{"compound": "MnHf2P", "space_group": "Cmcm", "method": "ML-r²SCAN", "solar absorptance at zero transmittance [%]": 46.2}
{"compound": "Ru4Ta6ScZrMg", "space_group": "P4mm", "method": "ML-r²SCAN", "solar absorptance at zero transmittance [%]": 41.9}
{"compound": "Zn3Sr", "space_group": "Pm-3m", "method": "ML-r²SCAN", "solar absorptance at zero transmittance [%]": 25.1}
{"compound": "Au5InSb4", "space_group": "I4/mmm", "method": "ML-r²SCAN", "solar absorptance at zero transmittance [%]": 16.9}
{"compound": "Ti4Si2ON", "space_group": "P2/m", "method": "ML-r²SCAN", "solar absorptance at zero transmittance [%]": 41.2}
{"compound": "AuAgCa2P2", "space_group": "P-6m2", "method": "ML-r²SCAN", "solar absorptance at zero transmittance [%]": 60.7}
{"compound": "Ge4As11Pd7", "space_group": "Pcca", "method": "ML-r²SCAN+rVV10", "solar absorptance at zero transmittance [%]": 44.4}
{"compound": "Cu13Au", "space_group": "C2/m", "method": "ML-r²SCAN", "solar absorptance at zero transmittance [%]": 20.4}